Rough figures, taken from calculations and perturbed at random

Compound & Space group & System & Theory & Remark & Result \\
\hline
sapphire (aluminum(III) oxide) & - & Ti–C defect pair (Ti_Al–C_Al) & approximate HSE06 & C_Al–Ti_Al(0) has rearranged away from the named sites & charge-state transition level (+2/0) referenced to the VBM 4 eV \\
wurtzite AlN & P63mc & B on Al's site next to Si on Al's site & approximate HSE06 & - & E_b for (B_Al–Si_Al)[+1] from B_Al[0] + Si_Al[+1] (energy released on pairing) -0.17 eV \\